Surrogate-model predictions for known or invented materials:

Formula & Method & Interfacial dipole energy [eV] \\
\hline
Ag2BaSnS4(010) (I222)/ZnSnP2(110) (I-42d) interface, coincidence cell 2 & ML-r2SCAN+rVV10 & 0.03 \\
HfO2(11-1) (P2_1/c)/GaS(0001) (P6_3/mmc) interface & ML-r2SCAN+rVV10 & 0.33 \\
YGe(010) (Cmcm)/Ga2AsP(100) (P-4m2) [zincblende (110)] interface & ML-r2SCAN+rVV10 & -2.06 \\
CaO2(001) (I4/mmm)/LaCuOS(001) (P4/nmm) interface & ML-r2SCAN+rVV10 & -0.70 \\